- 1L-HfS2 supported on Sc (0001): ML-r2SCAN+rVV10 ideal work of separation (unrelaxed) 2.69 J/m2
- 1L-ZrS2 supported on TiSe2: ML-r2SCAN+rVV10 ideal work of separation (unrelaxed) 0.26 J/m2
- 1L-GeS supported on RuO2 (110): ML-r2SCAN+rVV10 ideal work of separation (unrelaxed) 2.06 J/m2
- 1L-arsenene supported on Tl (10-10): ML-r2SCAN+rVV10 ideal work of separation (unrelaxed) 0.42 J/m2
- 1L-ZrNCl supported on HfSiS: ML-r2SCAN+rVV10 ideal work of separation (unrelaxed) 0.24 J/m2
- 1L-WS2 supported on PdBi2: ML-r2SCAN+rVV10 ideal work of separation (unrelaxed) 0.34 J/m2
- 1L-Bi2Se3 supported on NbN (100): ML-r2SCAN+rVV10 ideal work of separation (unrelaxed) 1.55 J/m2
- 1L-SnSe supported on Mo (110): ML-r2SCAN+rVV10 ideal work of separation (unrelaxed) 3.83 J/m2
- 1L-α-In2Se3 (tetrahedral In down) supported on Cu (100): ML-r2SCAN+rVV10 ideal work of separation (unrelaxed) 0.85 J/m2
- 1L-MoTe2 supported on Pt (110): ML-r2SCAN+rVV10 ideal work of separation (unrelaxed) 1.77 J/m2
- 1L-ZrSe3 supported on Pd (110): ML-r2SCAN+rVV10 ideal work of separation (unrelaxed) 2.03 J/m2
- monolayer PbI2 on Cu3Au(111): ML-r2SCAN+rVV10 ideal work of separation (unrelaxed) 0.39 J/m2
- 1L-BiOBr supported on Ni (111): ML-r2SCAN+rVV10 ideal work of separation (unrelaxed) 0.53 J/m2
- 1L-WSe2 supported on IrTe2: ML-r2SCAN+rVV10 ideal work of separation (unrelaxed) 0.32 J/m2
- 1L-ZrNCl supported on TiN (100): ML-r2SCAN+rVV10 ideal work of separation (unrelaxed) 0.80 J/m2
- monolayer phosphorene on Td-MoTe2: ML-r2SCAN+rVV10 ideal work of separation (unrelaxed) 0.30 J/m2
- 1L-WSSe (S side down) supported on ZrSiS: ML-r2SCAN+rVV10 ideal work of separation (unrelaxed) 0.30 J/m2
- 1L-SnO supported on Ta (100): ML-r2SCAN+rVV10 ideal work of separation (unrelaxed) 2.40 J/m2
- 1L-BiOBr supported on 1T-TaS2: ML-r2SCAN+rVV10 ideal work of separation (unrelaxed) 0.24 J/m2
- monolayer PtTe2 on NiAl(110): ML-r2SCAN+rVV10 ideal work of separation (unrelaxed) 1.08 J/m2
- 1L-MoS2 supported on Ti (10-11): ML-r2SCAN+rVV10 ideal work of separation (unrelaxed) 3.86 J/m2
- 1L-HfS2 supported on Nb (110): ML-r2SCAN+rVV10 ideal work of separation (unrelaxed) 2.47 J/m2
- 1L-BiOCl supported on Pb (111): ML-r2SCAN+rVV10 ideal work of separation (unrelaxed) 0.29 J/m2
- 1L-HfSe2 supported on TaC (100): ML-r2SCAN+rVV10 ideal work of separation (unrelaxed) 0.92 J/m2